Calculated results with some random noise added

When La on Hf's site next to Y on Hf's site in monoclinic HfO2 [P21/c] is calculated with approximate DFT-HSE06, the binding energy (positive if they attract) (Fermi level at the conduction band's bottom) is -0.39 eV.